Machine-learning estimates, not calculations

Formula & Space group & Case & Method & Long-range migration barrier [eV] \\
\hline
SiC & P63mc & In migration by the vacancy mechanism, 4H, on Si's site, paired with a vacancy of Si, charge 0 & ML-estimated r2SCAN & 5.95 \\